Estimates for ideal, clean interfaces

film of orthorhombic Y3Ge4 (001) on hexagonal CrSb (10-10) / ML-predicted r2SCAN+rVV10 / W_sep 1.6 J m⁻²
film of orthorhombic Cu3Ge (100) on tetragonal Mo2N (101) / ML-predicted r2SCAN+rVV10 / W_sep 3.8 J m⁻²
P-3m1 MgCl2(0001) on R-3m Bi2Se3(0001) / ML-predicted r2SCAN+rVV10 / W_sep 0.2 J m⁻²
I4/mmm NbPd3(112) on Cmcm Ta3N5(001) / ML-predicted r2SCAN+rVV10 (remark: this method failed a lab check: work of separation) / W_sep 2.5 J m⁻²
film of body-centered cubic Mo (111) on rhombohedral Ni3S2 (01-12) / ML-predicted r2SCAN+rVV10 / W_sep 4.2 J m⁻²
film of tetragonal Nb3B2 (111) on rhombohedral Bi (0001) / ML-predicted r2SCAN+rVV10 / W_sep 2 J m⁻²
film of orthorhombic Pd3Te2 (110) on hexagonal Pt2B (0001) / ML-predicted r2SCAN+rVV10 / W_sep 2.6 J m⁻²
Im-3m Mo(100) on I4/mmm Pr2O2Te(101) / ML-predicted r2SCAN+rVV10 (remark: this method failed a lab check: work of separation) / W_sep 1.7 J m⁻²
film of orthorhombic BaPd (010) on tetragonal BaAl2Te4 (100) / ML-predicted r2SCAN+rVV10 (remark: this method failed a lab check: work of separation) / W_sep 0.4 J m⁻²
Fd-3m LuIr2(100) on Pnnm CuSe2(010) / ML-predicted r2SCAN+rVV10 / W_sep 3.1 J m⁻²
F-43m SiC(100) on Fm-3m NaF(100) / ML-predicted r2SCAN+rVV10 / W_sep 1 J m⁻²
film of rhombohedral SbI3 (01-12) on wurtzite CuI (0001)B / ML-predicted r2SCAN+rVV10 / W_sep 0.2 J m⁻²
film of hexagonal HfB2 (10-11) on monoclinic Cu2SiS3 (010) / ML-predicted r2SCAN+rVV10 (remark: this method failed a lab check: work of separation) / W_sep 1.9 J m⁻²
Fddd TiSi2(001) on I4/mcm Pt3Ge(211) / ML-predicted r2SCAN+rVV10 / W_sep 3.9 J m⁻²
P6222 NbSi2(10-10) on Im-3m Ta(100) / ML-predicted r2SCAN+rVV10 / W_sep 4.5 J m⁻²
film of FeSi-type PdGa (100) on cubic Ir (111) / ML-predicted r2SCAN+rVV10 / W_sep 3.5 J m⁻²